Neural-network predictions for real and hypothetical materials.

Q: What does ML-r²SCAN with HSE06 band edges give for Ni at the Al position (NiAl) in Al7ScAs8 in Cm (in the growth that favours it most) (remark: further charges may be stable)?
A: The defect formation energy E^f for a mid-gap Fermi level is 1.63 eV.